Estimates, from a fitted model

Columns: ML-estimated formation enthalpy [eV/at.]; ML-estimated polycrystalline bulk modulus [GPa]; ML-estimated volume per atom [Å³/atom]; ML-estimated Debye temperature [kelvins]
TaAg3S2 | -0.45, 80, 18.3, 198
copper titanate (CuTiO3) | -2.30, 90, 11.0, 451
MnRuO3 | -1.53, 180, 10.6, 460
cobalt(II) telluride (CoTe) | -0.20, 80, 17.9, 266
Mg11Sb3PN6 | -0.65, 72, 16.3, 414
La4FeSb2O10 | -2.84, 90, 15.4, 328
K3Be3Te2MoAu9 | -0.30, 63, 21, 153
PbLa | -0.74, 52, 32, 176
Mo23C6 | -0.08, 300, 13.3, 484
Ce2YbSrS6 | -2.31, 68, 24, 272
SbBrO | -1.13, 25, 23, 173
Ni3Li | -0.08, 140, 11.1, 414
Sc2SiS4F2 | -2.33, 51, 19.2, 361
sodium metazirconate (Na2ZrO3) | -2.88, 80, 12.6, 528
Ba2GeO4 | -2.83, 74, 17.0, 315
Fe3ScRb3F15 | -3.03, 41, 15.7, 323